Estimated by a model fitted to DFT

Calculations on interstitial vanadium adjacent to interstitial manganese in α-Al$_2$O$_3$ (R$\bar{3}$c) with ML-HSE06 (remark: shallow levels aren't counted) yield a (6+/5+) thermodynamic transition level below the conduction band edge of 7.21 eV.

With estimated HSE06, we obtain for an O atom at an interstitial site beside La at a Hf site in monoclinic HfO2 (remark: shallow levels aren't counted) an energy of the +2/+1 transition above the valence band top of 0.45 eV.

With surrogate HSE06, we obtain for Y-site Nb with an adjacent Y vacancy in charge state -1 in Y2O3 (bixbyite) an energy barrier for diffusion (excluding formation) of 3.28 eV.

Calculations on the first-neighbour pair formed by the Cl interstitial and the B_Ca substitutional defect in fluorite CaF2 with ML-predicted HSE06 yield a binding energy (positive if they attract) (B_Ca(+1) + Cl_i(+1) → B_Ca–Cl_i(+2)) of 0.72 eV.

With ML-HSE06, we obtain for Sc migration by the interstitial mechanism in ZnO (P63mc) (wurtzite, charge +3) a migration enthalpy of 1.29 eV.

Calculations on Hf interstitial in the +4 charge state in zircon, ZrSiO4 with ML-predicted HSE06 yield a diffusion barrier of 1.46 eV.

With surrogate HSE06, we obtain for Mn at a site normally held by In and the Ta_In substitutional defect on neighbouring sites in CuAu-I ordered InGaAs2 (an ordered alloy) a binding energy (positive if they attract) (Fermi level at mid-gap) of 0.58 eV.

Calculations on the Si_Zr substitutional defect paired with an interstitial Ni atom at nearest-neighbour distance in monoclinic ZrO2 with ML-predicted HSE06 yield a binding energy (Fermi level at the conduction band's bottom) of 1.02 eV.

With estimated HSE06, we obtain for Cl on O's site next to S on O's site in bixbyite In2O3 (Ia-3) (remark: shallow levels aren't counted) an energy of the +3/+1 transition above the valence band top of 1.3 eV.

With estimated HSE06, we obtain for Cl at a site normally held by S next to the O-on-S substitution in bulk 2H-MoS2 a binding energy for all-neutral constituents of 0.17 eV.

With surrogate HSE06, we obtain for a complex of the Mn interstitial and the Sc_Ti substitutional defect at nearest-neighbour separation in rutile TiO2 a binding energy in the neutral charge state of 2.72 eV.

With ML-predicted HSE06, we obtain for the Pt_C-C_i pair in diamond (C) a stabilization energy of the pair in Pt_C(-1) + C_i(-1) → Pt_C–C_i(-2) of 4.34 eV.

Calculations on La on Ga's site next to P on Ga's site in zinc-blende GaAs with surrogate HSE06 yield an association energy for La_Ga(0) + P_Ga(0) → La_Ga–P_Ga(0) of 0.39 eV.

With ML-predicted HSE06, we obtain for the 1NN complex of one Re atom in place of a host Al atom with the Ti-on-Al substitution in wurtzite AlN a binding energy evaluated at the valence band's top of -1.71 eV.

With ML-estimated HSE06, we obtain for a nearest-neighbor pair of tellurium substituting for carbon and fluorine on the silicon site in 4H-SiC a binding energy for E_F pinned at the valence band's top of 0.05 eV.

With ML-predicted HSE06, we obtain for interstitial W in the +2 charge state in AlAs (zinc-blende) a migration barrier of 1.56 eV.